Surrogate-model predictions

## 4H-SiC (P63mc), N_C substitutional defect adjacent to a single Mn interstitial
estimated HSE06 results
remark: shallow levels aren't counted
energy of the +3/+2 transition above the valence band top: 0.41 eV

## monoclinic HfO2, single Na interstitial and the Ti_Hf substitutional defect on neighbouring sites
ML-HSE06 results
binding energy, neutral complex from neutral partners: 2.52 eV

## monoclinic ZrO2 (P21/c), interstitial C next to F substituting for O
estimated HSE06 results
binding energy (positive if they attract) (F_O(+1) + C_i(+1) → F_O–C_i(+2)): -0.07 eV

## sapphire (Al2O3), Ba_Al-Zn_Al pair
ML-HSE06 results
remark: shallow levels aren't counted
position of the +1/0 level above the VBM: 0.92 eV

## silicon, nearest-neighbor pair of an extra, interstitial F atom and substitutional Ag on the Si sublattice
ML-HSE06 results
complex binding energy with E_F at mid-gap: 0.89 eV

## beta-Ga2O3, Fe_Ga substitution next to Fe in place of one Ga atom
ML-HSE06 results
binding energy of the pair in charge state -1: 0.06 eV